Values estimated by a neural network for materials that may not exist (not first-principles results).

[ML-r2SCAN meta-GGA] Al4 Ge19 Rb4 (P-43n, #218), temperature: 300: isotope-pure κph at room temperature, averaged over directions (BTE, r2SCAN) = 3.7 W/(m·K)